Tc$_{2}$Tb$_{2}$O$_{7}$ (space group Fd$\bar{3}$m), (110)-oriented surface
functional: ML-r²SCAN
remark: 4f levels left out
ionization potential: 4.06 eV

Mg$_{23}$Sr$_{6}$Li (space group Fm$\bar{3}$m)
functional: ML-r²SCAN
formation energy: -0.06 eV/atom

Sn$_{8}$OBi$_{4}$ (space group P$\bar{4}$m2)
functional: ML-r²SCAN
resistivity at 300 K: 71 μΩ cm

In$_{0.5}$Ga$_{0.5}$P/Al$_{0.0625}$Ga$_{0.9375}$As, strained to GaAs (001)
functional: ML-HSE06+SOC
remark: this method failed a lab check
electron barrier from the first layer into the second: -0.14 eV

Y8Te3S9 (space group R-3)
functional: ML-r²SCAN
hole mass: 1.00 m_e

Pt$_{9}$Ru$_{3}$Ti$_{3}$Sc (space group C2/m), neutral point defect V$_{\mathrm{Ru}}$, Ru-rich
functional: ML-r²SCAN
formation energy: 1.25 eV

IrLaBa$_{2}$O$_{6}$ (space group Fm$\bar{3}$m)
functional: ML-r²SCAN
formation energy: -2.52 eV/atom

Zn$_{6}$AgCu (space group Pmm2)
functional: ML-r²SCAN
predicted band gap: 0.00 eV

HfCo3Sn2Rh6 (space group P4/mmm)
functional: ML-r2SCAN, quasi-harmonic to first order
mean linear thermal expansion at 300 K by r2SCAN: 10.5 10⁻⁶/K

ZnBeAc$_{4}$Ba$_{2}$Te$_{10}$ (space group Cmm2), at a temperature of 300 K
functional: ML-r2SCAN+rVV10
isotopically pure lattice thermal conductivity: 0.62 W/(m K)

crystalline Ni$_{3}$Al/Al$_{2}$O$_{3}$ interface
functional: ML-r²SCAN
remark: a learned potential made the glass
unrelaxed work of separation: 1.51 J/m²

Au$_{2}$CuHf$_{2}$ (space group I4/mmm), (001)-oriented surface
functional: ML-RPBE
adsorption energy of O by RPBE: -0.30 eV